{"compound": "glassy ITZO (Sn:In:Zn = 53:33:14)", "method": "ML-r²SCAN+rVV10", "remark": "a learned potential made the glass", "formation energy relative to the pure elements [eV per atom]": -1.74}
{"compound": "C₆H₄CaN₂O₅", "space_group": "P-1", "method": "ML-DFT-HSE06", "estimated band-gap energy [eV]": 4.16}
{"compound": "SnMoTa3", "space_group": "P21/m", "system": "Sn and Mo on each other's sites, charge: 0", "method": "ML-DFT-r2SCAN", "E_f (close antisite pair) [eV]": 1.37}
{"compound": "Fe₆PdRh₅", "space_group": "Immm", "method": "ML-DFT-r2SCAN", "estimated band-gap energy [eV]": 0.00}
{"compound": "GaLaO₃", "space_group": "Pnma", "system": "migration of the La vacancy, ion charge: 3, path: the easiest", "method": "ML-HSE06 on a learned potential's paths", "migration energy ΔE_m [eV]": 3.52}
{"compound": "(11-20) Mg₁₀N₂O₇ surface", "space_group": "R3m", "method": "ML-DFT-r2SCAN", "ionization potential [eV]": 3.72}
{"compound": "BaCF₂O₃Zn", "space_group": "P6₃/m", "system": "point defect Al_Zn", "method": "ML-DFT-HSE06", "remark": "further charges may be stable", "(0/−) charge transition level above the VBM [eV]": 6.44}
{"compound": "Li₆O₂₂Sn₈Ta₃", "space_group": "R3c", "method": "ML-r²SCAN and HSE06", "optical dielectric constant": 4.41}
{"compound": "InSn₄Sr", "space_group": "F-43m", "method": "ML-DFT-r2SCAN", "electron-phonon resistivity at 300 K [μΩ cm]": 60}
{"compound": "BaCl₂EuF₂", "space_group": "P4mm", "method": "ML-DD-r²SCANH with spin-orbit coupling", "estimated band-gap energy [eV]": 4.56}
{"compound": "Al0.8125Ga0.1875Sb/In0.75Ga0.25As on Sn(110)", "method": "ML-HSE06 with spin–orbit coupling", "remark": "this method failed a lab check", "ΔE_v (Al₀.₈₁₂₅Ga₀.₁₈₇₅Sb relative to In₀.₇₅Ga₀.₂₅As) [eV]": 0.33}
{"compound": "cubic zinc sulfide (110) with a δ-NbN(100) overlayer", "method": "ML-r²SCAN+rVV10", "remark": "this method failed a lab check", "work per unit area to separate the interface into two free surfaces [J m-2]": 0.86}
{"compound": "fcc Ga", "system": "isolated Mn solute atom", "method": "ML-DFT-r2SCAN", "heat of solution with respect to the pure elemental solute [eV]": -0.29}
{"compound": "CeEr₄Rb₃Sr₂Te₁₄Y₂", "space_group": "C2/m", "method": "ML-r²SCAN+rVV10", "hole effective mass [m₀]": 13.0}
{"compound": "glassy SiSrON (24.7 at.% Si, 17.9 at.% Sr, 37.9 at.% O and 19.5 at.% N)", "method": "an ML model of a learned potential", "density ρ [g/cm3]": 3.56}
{"compound": "DyTiGe4", "space_group": "Amm2", "method": "ML-DFT-r2SCAN", "remark": "4f levels left out", "estimated band-gap energy [eV]": 0.00}
{"compound": "glassy In–Te–Se (53 at.% In, 29 at.% Te and 18 at.% Se)", "method": "ML-r²SCAN with HSE06's shift", "remark": "a learned potential made the glass; this method failed a lab check", "estimated Tauc gap energy E_T [eV]": 0.54}
{"compound": "CsOPS₂", "space_group": "Immm", "system": "pair of P_O and O_P antisite defects, charge: 0", "method": "ML-DFT-r2SCAN", "E_f (close antisite pair) [eV]": 5.39}
{"compound": "BaBi₂Mg₂", "space_group": "P-3m1", "system": "temperature: 300", "method": "ML-r²SCAN+rVV10", "Tr(κ_L)/3 of the isotopically pure material at 300 K (BTE, r2SCAN functional) [W/mK]": 6.4}
{"compound": "(10-10) CdCu₂ surface", "space_group": "P6₃/mmc", "method": "ML-DFT-r2SCAN", "adsorption energy of H₂O calculated with the r²SCAN functional [eV]": -0.41}
{"compound": "GaV3O9", "space_group": "C2/c", "method": "ML-DFT-r2SCAN", "optical dielectric constant": 3.85}
{"compound": "junction between SiGe (Ge content 56.25%) and Si₀.₀₉₃₇₅Ge₀.₈₇₅Sn₀.₀₃₁₂₅, strained to Ge (110)", "method": "ML-HSE06 with spin–orbit coupling", "remark": "this method failed a lab check", "ΔE_c (Si₀.₀₉₃₇₅Ge₀.₈₇₅Sn₀.₀₃₁₂₅ relative to Si₀.₄₃₇₅Ge₀.₅₆₂₅) [eV]": 0.07}
{"compound": "MgAlCu3SiSe6", "space_group": "P21", "method": "ML-DFT-r2SCAN", "static dielectric constant": 9.1}
{"compound": "cubic titanium carbide (100)/orthorhombic Ag₅SbS₄(110)", "method": "ML-r²SCAN+rVV10 with HSE06 band edges", "remark": "this method failed a lab check", "E_c − E_F at the interface [eV]": 0.74}